Approximate values from a learned model:

Crystal	Symmetry	System	Method	Remark	Acceptor level (−1/0) above E_v [eV]
La3CuSnSe7	P6_3	Al_Sn	ML-r2SCAN+rVV10 with HSE06 band edges	further charges may be stable	0.17
CaGe4O9	C2	Ni_Ge	ML-hybrid DFT (HSE06)	further charges may be stable	1.55
RbBF4 (rubidium fluoroborate)	Pnma	V_F	ML-r2SCAN with HSE06 band edges	further charges may be stable	8.64
Ba(AsBr6)Br	P-1	interstitial Br	ML-hybrid DFT (HSE06)	further charges may be stable	1.27
Ta2O5	Cm	Cl on O's site	ML-hybrid DFT (HSE06)	further charges may be stable	4.40
SrSn(PO4)2	C2/c	Li on Sr's site	ML-DD-RSH-CAM	further charges may be stable	2.58
Ge2SiO6	C2/c	Ga_Si	ML-r2SCAN with HSE06 band edges	further charges may be stable	2.26
Na2ZnSnS4	I-42m	Ti_Na	ML-hybrid DFT (HSE06)	further charges may be stable	2.76
Sr2CaAl2As4	C2/m	Mg_Al	ML-r2SCAN+rVV10 with HSE06 band edges	further charges may be stable	0.02
Al3O3(SbO4)	R3m	Mg_Al	ML-DD-RSH-CAM	further charges may be stable	2.76
CaP2O6	Cc	N on O's site	ML-r2SCAN with HSE06 band edges	further charges may be stable	2.54
In2S3 (diindium trisulfide)	R-3	N_S	ML-DFT (r2SCAN)	further charges may be stable	0.53
orthorhombic barium disilicate	-	Cl_O	ML-r2SCAN with HSE06 band edges	further charges may be stable	5.16
Rb12Zn17GeS24	C2	Sb_S	ML-r2SCAN with HSE06 band edges	further charges may be stable	1.01
BaSiF6 (barium fluosilicate)	R-3m	Al_Si	ML-hybrid DFT (HSE06)	further charges may be stable	1.40
Ge2TeSe	R3m	Ge vacancy	ML-r2SCAN+rVV10 with HSE06 band edges	further charges may be stable	0.00
Sc2TeSe2	C2/m	V_Te	ML-DD-RSH-CAM	further charges may be stable	1.33
MgSiAsP	Cc	V_P	ML-r2SCAN with HSE06 band edges	further charges may be stable	1.23
ZnAlON	Pmc2_1	Cr_Zn	ML-hybrid DFT (HSE06)	further charges may be stable	3.45
YCuS2	C2/m	As_S	ML-hybrid DFT (HSE06)	further charges may be stable	0.67
NaAu(IO3)4	P1	F_O	ML-r2SCAN with HSE06 band edges	further charges may be stable	2.98
WS2	R3m	P on S's site	ML-r2SCAN+rVV10 with HSE06 band edges	further charges may be stable	0.04
CaZrV2O8	I-4m2	In_Zr	ML-r2SCAN with HSE06 band edges	further charges may be stable	0.79
La3InSn2Se8	C2/m	Fe_La	ML-r2SCAN+rVV10 with HSE06 band edges	further charges may be stable	0.35